All values below are estimates from a machine-learned model of what the named method would give, not calculations or measurements. Some random noise has been added.

Result for P on Si's site next to Sr on Si's site in diamond cubic Si (Fd-3m), estimated hybrid DFT (HSE06) level, binding energy for neutral pair from neutral constituents (isolated defects minus complex): 2.11 eV.
If estimated hybrid DFT (HSE06) is used for La on Ge's site next to interstitial C in diamond-cubic Ge (Fd-3m), the resulting E_bind for neutral pair from neutral constituents (isolated defects minus complex) is 2.2 eV.
With exchange and correlation described by estimated hybrid DFT (HSE06), the E_bind (energy released on pairing) for neutral pair from neutral constituents for interstitial manganese next to an antimony substitutional on silicon in zinc-blende Si0.5Ge0.5 (ordered alloy) is about -0.1 eV.
As for a substitutional nickel atom neighboring a copper interstitial defect (Ni_Ge–Cu_i) in diamond-cubic Ge, the complex binding energy (energy released on pairing) for neutral defects with estimated hybrid DFT (HSE06) comes out at about 1.37 eV.
The estimated hybrid DFT (HSE06) number for the E_bind (neutral pair from neutral constituents, energy cost of separating the pair) of interstitial vanadium next to interstitial Zn in diamond cubic Si (Fd-3m) is 1.10 eV.
With the estimated hybrid DFT (HSE06) functional, the binding energy of the added interstitial for Ag at an interstitial site added to the dopant-decorated vacancy As4V in diamond-cubic Ge (Fd-3m) (remark: all defects neutral) works out to 3.1 eV.
The estimated hybrid DFT (HSE06) prediction for the binding energy (positive means attraction) for neutral pair from neutral constituents of a N–Cu defect pair (N_Si–Cu_i) in zinc-blende SiGe (chemically ordered alloy) is about 0.8 eV.
Estimated hybrid DFT (HSE06) puts the pair binding energy (positive if bound) for neutral pair from neutral constituents for a Li interstitial defect neighboring substitutional P (Liᵢ–P_{Ge}) in α-germanium at about 0.41 eV.
For a complex of substitutional carbon and substitutional strontium in diamond-cubic germanium, we find the estimated hybrid DFT (HSE06) binding energy (positive if they attract) (between neutral defects) to be 1.3 eV.
Q: What is the estimated hybrid DFT (HSE06) E_bind for neutral pair from neutral constituents (energy cost of separating the pair) for a gold–copper defect pair (Au_i–Cu_Ge) in diamond-cubic germanium? A: 2.15 eV.
At the estimated hybrid DFT (HSE06) level, the pair binding energy for neutral defects (positive if bound) for Bi at the Ge position next to Pd in an interstitial position in zinc blende Si0.5Ge0.5 (F-43m, an ordered alloy) is 0.2 eV.
Estimated hybrid DFT (HSE06) Eb (neutral pair from neutral constituents, energy cost of separating the pair) for Ru on Si's site next to interstitial Cu in zinc-blende SiGe (F-43m, an ordered alloy): 1.7 eV.
Entry for a substitutional strontium impurity at the germanium site adjacent to a substitutional barium impurity at the silicon site in zinc-blende Si$_{0.5}$Ge$_{0.5}$ (ordered alloy structure): estimated hybrid DFT (HSE06) binding energy (positive if they attract) (between neutral defects) = about 2.3 eV.
When F at an interstitial site next to a H-on-Si substitution in zinc-blende Si0.5Ge0.5 (ordered alloy structure) is treated with estimated hybrid DFT (HSE06), the pair binding energy (> 0 is attractive) for neutral pair from neutral constituents is 1.6 eV.
Note on an extra Zr atom between lattice sites added to a vacancy whose nearest neighbours include three Al in diamond cubic Si (Fd-3m): trap binding energy (last interstitial only, all species neutral, positive if trapped) with estimated hybrid DFT (HSE06) is about 2.1 eV.
When a vacancy decorated with one Ge and one Al on adjacent substitutional sites in Si (remark: all defects neutral) is treated with estimated hybrid DFT (HSE06), the total cluster binding energy is about 2.3 eV.
Here the binding energy of the added interstitial for interstitial Cr attached to the vacancy-centred Se3V cluster in diamond-cubic Ge (remark: all defects neutral) is given by estimated hybrid DFT (HSE06) as 1.7 eV.
